| compound | space group | case | theory | remark | result |
|---|---|---|---|---|---|
| Ag2Zn2S3 | P2_1/c, monoclinic | (10-2) face | ML-r2SCAN | - | ionization potential (IP) 5.6 eV |
| Y3Zr3Nb4Ir2Au6 | P-62m, hexagonal | - | ML-r2SCAN | - | shear modulus 47 GPa |
| La3Ge2PRh2C2 | I4/m, tetragonal | - | ML-r2SCAN | - | estimated Eg 0.0 eV |
| Mg2HgTe3 | Cc, monoclinic | point defect Pd_{Mg} | ML-r²SCAN+rVV10 with HSE06 band edges | further charges may be stable | E(0/-) - E_VBM 1.1 eV |
| amorphous Ge24Te76 | - | - | ML-HSE06 | a learned potential made the glass | estimated band gap Eg excluding band-tail states 1.2 eV |
| AcUN3 | Pm-3m, cubic | - | ML-r2SCAN | - | average electron effective mass 4 m_0 |
| CsKNa2Br4 | P2/m, monoclinic | - | ML-r²SCAN+rVV10 | - | hole effective mass 2.8 m_0 |
| Pd6AgAu5 | Cmmm, orthorhombic | (201) face | ML-r2SCAN | - | E_surf 1.3 J m-2 |
| Ba4Cu2WO12 | R3m | - | ML-r2SCAN | - | hole effective mass 5 m_0 |
| Sn–In–O glass (23.6 at.% Sn, 11.6 at.% In and 64.7 at.% O) | - | - | ML-r²SCAN+rVV10 | a learned potential made the glass | energy of formation from the elements -1.8 eV/atom |
| monolayer GeSe on Cu(100) | - | - | ML-r²SCAN+rVV10 with HSE06 band edges | this method failed a lab check | barrier height ΦBn 0.8 eV |
| BaLi14Nb3BiO18 | P1, triclinic | - | ML-HSE06 | - | εs 17 |
| GaAs/Al0.1875Ga0.8125As on Al0.875Ga0.125Sb(001) | - | - | ML-HSE06 with spin–orbit coupling | this method failed a lab check | ΔEc (Al0.1875Ga0.8125As relative to GaAs) 0.2 eV |
| Al–Si–Nb–O glass (19.9 at.% Al, 8.5 at.% Si, 7.1 at.% Nb and 64.5 at.% O) | - | - | ML-r²SCAN+rVV10 | a learned potential made the glass | density (d) 3.3 g/cm³ |
| GaCaO3 | C2/m, monoclinic | - | ML-HSE06 | - | estimated Eg 4.6 eV |
| Ir(111) on TaN-ended Ta2N(10−11) (ε-Fe2N structure) | - | - | ML-r²SCAN+rVV10 | this method failed a lab check | work of separation W_sep 3.8 J m-2 |
| 1L SnS2 in contact with Ta(111) | - | - | ML-r²SCAN+rVV10 | - | work of adhesion W_adh for rigid separation 8.9 J m-2 |
| YNbO4/4H-SiC heterojunction | - | - | ML-r²SCAN with hybrid band edges | a learned potential made the glass; this method failed a lab check | conduction-band offset ΔEc (barrier for electrons) -0.3 eV |
| Mg2GaTaN4 | I-42m, tetragonal | - | ML-r2SCAN | - | ΔHf -1.1 eV/atom |
| BaPbS4 | I4, tetragonal | (112) face, from the bulk band edges | ML-HSE06 | - | ionization potential (IP) 5.2 eV |
| Zn8Ga7HfO16 | P1, triclinic | - | ML-r2SCAN | - | bulk modulus B0 94 GPa |
| Rh2MnSn | Fm-3m, cubic | manganese–tin anti-site defect pair, charge: 0 | ML-r2SCAN | - | total energy change on exchanging the positions of two nearby atoms 1.2 eV |
| In5P3S3 | Pmm2, orthorhombic | - | ML-r²SCAN and r²SCAN+rVV10 | - | εs 11 |
| C20H20N2O6 | P-1, triclinic | - | ML-r²SCAN+rVV10 | - | ΔHf -0.3 eV/atom |
| Ag(001) coating on TiN(110) | - | - | ML-r²SCAN+rVV10 | this method failed a lab check | work of separation W_sep 2.0 J m-2 |
| amorphous Sn44In34Ga22 oxide | - | - | ML-r²SCAN+rVV10 | a learned potential made the glass | energy of formation from the elements -1.8 eV/atom |
| film of W(110) (Im-3m) on As2Se3(010) (P2_1/c) | - | - | ML-r²SCAN+rVV10 with HSE06 band edges | this method failed a lab check | barrier height ΦBn 1.3 eV |
| H33C32N5O6 | Pc | - | ML-r2SCAN | - | hole effective mass 12 m_0 |
| KScTe2 | R-3m, rhombohedral | temperature: 300 | ML-r2SCAN | - | r2SCAN-BTE orientationally averaged lattice thermal conductivity at room temperature in the isotopically pure limit 3.0 W/m-K |
| Ga2PAs | I-42d, tetragonal | point defect P_{As} | ML-r²SCAN with HSE06 band edges | further charges may be stable | E(0/-) - E_VBM 1.9 eV |
| CaTi4Zn2In2Sn2C | P-6m2, hexagonal | - | ML-r2SCAN | - | room-temperature resistivity 59 μΩ·cm |
| Y3Al20N3O30 | Cm, monoclinic | (010) face, from the bulk band edges | ML-HSE06 | - | ionization potential (IP) 6.6 eV |